Surrogate-model predictions

We ran surrogate HSE06 on the 1NN complex of a single Y atom replacing O with an extra C atom between lattice sites in cubic Y2O3 (Ia-3) (remark: shallow levels aren't counted) and found that its +1/0 charge-state transition energy above the VBM is 4.05 eV.

We ran ML-estimated HSE06 on the B_N-F_N complex in bulk hexagonal BN (remark: shallow levels aren't counted) and found that its 0/-1 ionization level above the VBM is 4.38 eV.

When the nearest-neighbour pair of the Ca-on-Mo substitution and C at a site normally held by Mo in 2H-MoS2 is calculated with estimated HSE06 (remark: shallow levels aren't counted), the transition level above valence band (0/-1) is 0.36 eV.

When Hf in place of one Be atom paired with substitutional Sc on the Be sublattice in wurtzite BeO (P63mc) is calculated with surrogate HSE06 (remark: shallow levels aren't counted), the transition level above valence band (0/-1) is 7.44 eV.

We ran ML-predicted HSE06 on the Cd_Ge-Sb_Ge pair in quartz-type GeO2 (remark: shallow levels aren't counted) and found that its energy of the 0/-1 transition above the valence band top is 1.95 eV.

We ran ML-HSE06 on substitutional Mg on the Al site and Li on the Al sublattice on neighbouring sites in θ-Al2O3 (remark: shallow levels aren't counted) and found that its position of the 0/-1 level above the VBM is 1.05 eV.

When one Li atom in place of a host W atom paired with substitutional Mo on the W site at nearest-neighbour distance in 2H-WSe2 (P63/mmc) is calculated with surrogate HSE06 (remark: shallow levels aren't counted), the energy of the -2/-3 transition above the valence band top is 1.13 eV.

We ran ML-HSE06 on a complex of a Cl atom occupying an O site and Cu in place of one Sc atom in cubic Sc2O3 (Ia-3) (remark: shallow levels aren't counted) and found that its (-2/-3) level measured from the valence band maximum is 5.67 eV.